Estimated by a model fitted to DFT

ML-DFT-HSE06 gives F on C's site next to S on Si's site in 4H-SiC (space group P63mc) (remark: shallow levels aren't counted) a (2+/+) double donor level above the valence band of 1.41 eV.

ML-predicted DFT-HSE06 gives V_Hf-Be_Hf in monoclinic HfO2 (space group P21/c) an association energy for neutral defects (energy cost of separating the pair) of 1.62 eV.